Machine-learning estimates, not calculations

{"formula": "baddeleyite (zirconium dioxide)", "case": "complex formed by substitutional niobium on the zirconium site and substitutional niobium on the zirconium site (Nb_Zr–Nb_Zr)", "xc": "ML-predicted HSE06", "pair binding energy (Fermi energy at mid-gap, positive if bound) [eV]": -0.08}
{"formula": "4H-silicon carbide", "case": "complex formed by substitutional selenium on the silicon site and substitutional arsenic on the silicon site (Se_Si–As_Si)", "xc": "ML-estimated HSE06", "pair binding energy (As_Si[+] + Se_Si[0] -> (As_Si-Se_Si)[+], positive if bound) [eV]": 0.22}